# Output of a DFT surrogate for real and hypothetical materials

The (100) surface of Zr2SiN4 [Pbam] was studied in ML-r2SCAN meta-GGA, where its work function equals 4.9 eV.